sodium aluminate [No. 227]
functional: ML-DFT (r2SCAN)
effective mass of holes: 2.6 m_0

BaCaCeO4 [No. 26], oxygen vacancy migration, ion charge: 1, path: the easiest
functional: ML-HSE06 on a learned potential's paths
E_mig: 0.5 eV

Zn2Cd2Pt (001) [No. 129]
functional: ML-r2SCAN+rVV10
surface energy per unit area: 0.9 J m-2

Pmc21 ScAlN2(010) [wurtzite (10-10)] on I41/a BaWO4(101)
functional: ML-r2SCAN+rVV10
remark: this method failed a lab check
W_sep: 1.1 J m-2

tin(IV) pyrophosphate [No. 85]
functional: ML-r2SCAN+U and HSE06
low-frequency dielectric constant: 6.1

CuZr on top of a-ZrO2
functional: ML-DFT (r2SCAN)
remark: a learned potential made the glass; this method failed a lab check
metal gate effective work function: 3.7 eV

Fe42Hf27B31 glass (at.%)
functional: ML-DFT (r2SCAN)
remark: a learned potential made the glass
mass density ρ_m: 10.2 g/cm³

FeSbSe (11-1) [No. 14]
functional: ML-r2SCAN+rVV10
surface energy per unit area: 1.2 J m-2

Rh(001) on N-ended Ta2N(11−21) (ε-Fe2N structure)
functional: ML-r2SCAN+rVV10
remark: this method failed a lab check
W_sep: 3.8 J m-2

VNi12AuZn2 [No. 139]
functional: ML-DFT (r2SCAN)
resistivity ρ at 300 K: 18 μΩ·cm

carbon monofluoride [No. 186]
functional: ML-r2SCAN+rVV10, averaged at 300 K
mean hole effective mass m_h*: 2.5 m_0

LaMg3AsP2 [No. 164]
functional: ML-r2SCAN+rVV10
E_form: -1.1 eV per atom